* C1 Hf3 Sc1 (space group #31): ML-DFT-HSE06 estimated band gap 0.0 eV
* B1 Lu1 Se3 (space group #15): ML-DFT-HSE06 estimated band gap 2.2 eV
* Be2Ge2As3P (space group C2): ML-GW (G0W0@r2SCAN) estimated band gap 1.5 eV
* BaAgH6 (space group R-3): ML-DFT-HSE06 estimated band gap 0.0 eV
* Ag2 C1 F6 O2 Os1 (space group #12): ML-HSEsol estimated band gap 2.6 eV
* Sr3Li4Ag2Ge3S12 (space group P-1): ML-G0W0 with spin-orbit coupling estimated band gap 3.6 eV
* As2 Ni1 Rb6 S4 Se3 (space group #2): ML-GW (G0W0@r2SCAN) estimated band gap 2.4 eV
* H4 In1 K1 S4 (space group #82): ML-DFT-HSE06 estimated band gap 4.1 eV
* Bi2 Fe1 Ru1 (space group #2): ML-DFT-HSE06 estimated band gap 0.0 eV
* As1 Mn1 S1 (space group #156): ML-DFT-HSE06 estimated band gap 0.0 eV
* SrCaUZnO6 (space group P21): ML-DFT-HSE06 estimated band gap 3.8 eV
* Ce1 Li4 O4 (space group #63): ML-G0W0 with spin-orbit coupling estimated band gap 4.8 eV
* Fr2SrHgF6 (space group Fm-3m): ML-DFT-HSE06 estimated band gap 5.2 eV
* Ag1 Cl1 I1 Na1 O8 (space group #5): ML-DFT-HSE06 estimated band gap 2.8 eV
* Al2 Ga2 In1 O12 Sc3 (space group #2): ML-DD-r2SCANH with spin-orbit coupling estimated band gap 6.7 eV
* Al2 Na4 O25 Ta4 Ti5 (space group #36): ML-DFT-HSE06 estimated band gap 4.3 eV